Estimates, from a fitted model

Columns: ML-estimated Debye temperature θ_D [kelvin]; ML-estimated enthalpy of formation from the elements [eV/atom]
Eu2SrBi2 164 -1.13
Ni2LuRuO6 438 -1.89
Ta₂V₂.₉₇Si₁.₀₃ 404 -0.37
ErTi₁₅SiRu₉Rh₃ 400 -0.71
PrF₀.₆H₅.₄ 394 -0.68
YbTlIr4 208 -0.30
P6₃/mcm Li₀.₈₈Nb₃O₁.₃N₂.₇ 466 -1.60
NiWS₃ 276 -0.66